Estimates for ideal, clean interfaces

Formula  Theory  Interface separation energy [J/m²]
Pm-3m ScPt3(110) on P4/mmm CoPt(001)  ML-predicted r2SCAN+rVV10  4.4
ThGe (100) on a Pd2Ge (10-10) substrate  ML-predicted r2SCAN+rVV10  2.5